Neural-network predictions for known or invented materials.

When Mn12H15NO4S (P-1) is calculated with ML-r2SCAN+rVV10, the estimated band gap is 1.33 eV.

When amorphous As52S22Te26 is calculated with ML-r2SCAN+rVV10 (remark: a learned potential made the glass), the mass density ρ$_m$ is 4.53 g/cm^3.

When NiSeO3 (Pnma) is calculated with ML-HSE06 hybrid DFT, the ε$_{inf}$ is 4.29.

When La$_4$Cr$_4$Se$_9$O$_3$ (Cm) (at 300 K) is calculated with ML-r2SCAN meta-GGA, the κ$_L$ (isotopically pure) is 2.27 W/m-K.

When an orthorhombic LaAsTe(100)/orthorhombic Ag$_3$PS$_4$(100) stack is calculated with ML-r2SCAN+rVV10 with HSE06 band edges, the ΔE$_v$ (film relative to the substrate) is 1.51 eV.

When an In$_{0.75}$Al$_{0.25}$As$_{0.375}$P$_{0.625}$/Al$_{0.1875}$In$_{0.8125}$As heterostructure, pseudomorphic on InP(001) is calculated with ML-HSE06 + spin-orbit coupling (remark: this method failed a lab check), the ΔE$_c$ (second layer relative to the first layer) is -0.36 eV.

We ran ML-HSE06 hybrid DFT on Ca$_2$(HF)$_2$(AsF$_6$)(HF$_2$)$_2$F (P4$_3$22) and found that its estimated band gap is 8.17 eV.

When LiCuPO$_4$ (P-42$_1$m) is calculated with ML-HSE06 hybrid DFT, the estimated band gap is 3.89 eV.

We ran ML-r2SCAN+rVV10 with HSE06 band edges on an orthorhombic BaCu$_2$Se$_2$(001)/cubic Si(111) stack, fit 4 and found that its ΔE$_v$ (film relative to the substrate) is -0.22 eV.

We ran ML-r2SCAN+rVV10 with HSE06 band edges on F on S's site in PtS2 (P-3m1) (remark: further charges may be stable) and found that its (1+/0) donor level above the valence band is 0.58 eV.

When NbCoP8 (P-31c) is calculated with ML-r2SCAN meta-GGA, the intraband plasma frequency is 2.00 eV.

We ran ML-r2SCAN with HSE06's shift on amorphous Sb29Ge19Se22Te30 (remark: a learned potential made the glass; this method failed a lab check) and found that its estimated Tauc gap is 0.65 eV.

We ran ML-r2SCAN+rVV10 on cubic PbS(110) deposited on cubic Ti$_3$AlC(110) (remark: this method failed a lab check) and found that its W$_{sep}$ is 3.26 J m⁻².

We ran ML-r2SCAN+rVV10 on CsSnSb (P6$_3$mc) and found that its shear modulus G is 14.4 GPa.

We ran ML-r2SCAN meta-GGA on ZrSiWO$_x$N$_y$ glass (Zr:Si:W = 47:42:11, O:N = 83:17) (remark: a learned potential made the glass) and found that its low-frequency dielectric constant is 13.4.

We ran ML-r2SCAN meta-GGA on Pt/Ge site exchange in HfPtGe (Pnma) (charge: 0) and found that its defect formation energy E$_{form}$ of a closely spaced antisite pair is 2.22 eV.

When RuN3F2 (C2/m) is calculated with ML-r2SCAN+rVV10, the bulk modulus B$_0$ is 22.1 GPa.

When Sb$_2$AuY$_5$ (R-3m) is calculated with ML-r2SCAN+rVV10, the shear modulus G is 34.1 GPa.

When La3MnO6 (P2/m) (at 300 K) is calculated with ML-r2SCAN meta-GGA, the κ$_L$ (isotopically pure) is 3.24 W/m-K.

We ran ML-r2SCAN+rVV10 on Fm-3m Pd(100) on Fm-3m BaTe(100) (remark: this method failed a lab check) and found that its W$_{sep}$ is 1.74 J m⁻².

We ran ML-DFT (PBEsol) on La$_3$AgO (Pm-3m) and found that its intrinsic resistivity at 300 K is 36.7 μΩ cm.

When the (12-32) surface of Fe2SnGe (R-3m) is calculated with ML-RPBE, the *OH adsorption energy ΔE from RPBE is -0.19 eV.

We ran an ML model of a dielectric-dependent hybrid + spin-orbit coupling on BaZr0.25Ti0.75O3/NaTa0.5Sb0.5O3 on KTaO3(001) (remark: this method failed a lab check) and found that its ΔE$_v$ (first layer relative to the second layer) is 0.51 eV.

When Fm-3m PbS(110) on P3121 AlAsO4(01-12) is calculated with ML-r2SCAN+rVV10 (remark: this method failed a lab check), the W$_{sep}$ is 0.81 J m⁻².